Cd<sub>2</sub>CuS<sub>2</sub>Br<sub>2</sub>Cl<sub>3</sub> (space group Pmm2, #25) by ML-r2SCAN+rVV10 => hole effective mass 2.48 m_e
Al<sub>0.66</sub>Si<sub>0.27</sub>Hf<sub>0.07</sub>O<sub>x</sub> glass by ML-r2SCAN+rVV10 (remark: a learned potential made the glass) => mass density ρ<sub>m</sub> 3.44 g cm⁻³
BaAu<sub>3</sub>GaS<sub>4</sub> (space group I4<sub>1</sub>/acd, #142) by ML-r²SCAN => estimated energy gap 2.02 eV
1L-GaS in contact with ZrTe<sub>2</sub> by ML-r2SCAN+rVV10 with HSE06 band edges (remark: this method failed a lab check) => barrier height Φ<sub>Bn</sub> 1.41 eV
MgPtZn<sub>11</sub> (space group C2/m, #12) by ML-r²SCAN => estimated energy gap 0.00 eV
amorphous Si78B22 oxynitride with 50% N by ML-r2SCAN+rVV10 (remark: a learned potential made the glass) => mass density ρ<sub>m</sub> 2.54 g cm⁻³
tin zirconium tellurium oxide glass (Zr/(Sn+Zr+Te) = 0.3, Te/(Sn+Zr+Te) = 0.25) by ML-r²SCAN (remark: a learned potential made the glass) => static relative permittivity ε<sub>r</sub> 16.6
Hf2TlN (space group #194), neutral N-site vacancy, N-rich conditions by ML-r²SCAN => ΔE<sub>f</sub> 4.22 eV